These calculated values have been blurred a little, so none is exact

Within approximate HSE06, In on the Hf site in monoclinic HfO2 (remark: the host may rearrange around In_Hf(+1)) is found to have a E(+1/0) − E_VBM of 0.26 eV.